Estimates for ideal, clean interfaces

Pd2Ge(11-21) grown on Pt3Si(110) by surrogate r²SCAN+rVV10 → work of separation 2.87 J/m²
Cd(0001) grown on KCl(100) by surrogate r²SCAN+rVV10 (remark: this method failed a lab check: work of separation) → work of separation 0.29 J/m²
CuAl(10-1) grown on YB4(110) by surrogate r²SCAN+rVV10 → work of separation 3.42 J/m²
hexagonal YSi2(10-11) grown on NiAs(10-11) by surrogate r²SCAN+rVV10 → work of separation 2.21 J/m²
MnTe(0001) grown on MgWO4(110) by surrogate r²SCAN+rVV10 → work of separation 0.75 J/m²
TiH2(101) grown on Ni2B(110) by surrogate r²SCAN+rVV10 → work of separation 3.23 J/m²
P63/mmc CrSb(0001) on Fm-3m TbTe(100) by surrogate r²SCAN+rVV10 → work of separation 1.48 J/m²
P6/mmm ScB2(0001) on Fm-3m ZrO2(111) by surrogate r²SCAN+rVV10 (remark: this method failed a lab check: work of separation) → work of separation 2.09 J/m²
HfN(100) grown on W2C(010) by surrogate r²SCAN+rVV10 → work of separation 3.54 J/m²
TaO2(100) grown on LaMg(110) by surrogate r²SCAN+rVV10 → work of separation 1.68 J/m²
Pm-3m LaZn(110) on F-43m LiAlGe(110) by surrogate r²SCAN+rVV10 (remark: this method failed a lab check: work of separation) → work of separation 1.75 J/m²
Cmcm FeAl6(111) on Fm-3m Pt(111) by surrogate r²SCAN+rVV10 → work of separation 4.74 J/m²